formula & space group & method & 450 nm reflectance [%] \\
\hline
Hf4AuAsN2 & P-6m2 & ML-r2SCAN & 48.3 \\